According to ML-r²SCAN+rVV10 with HSE06 band edges, W(110) bonded to LaInO₃(010) has an Ec − EF at the interface of 1.1 eV.
According to ML-r²SCAN, As1 Ga27 N26 (space group I4̄m2) has a predicted VBM–CBM gap of 1.4 eV.